Machine-learning estimates, not calculations

We ran ML-HSE06 on the Cr_i defect as a nearest neighbour of a single Y atom replacing Hf in monoclinic HfO2 and found that its energy released by the reaction Y_Hf(-1) + Cr_i(+1) → Y_Hf–Cr_i(0) is 0.45 eV.

We ran surrogate r2SCAN on nitrogen hopping via vacancies in SiC (P63mc) (4H, on C's site, paired with a vacancy of C, charge +1) and found that its energy barrier for diffusion (excluding formation) is 4.07 eV.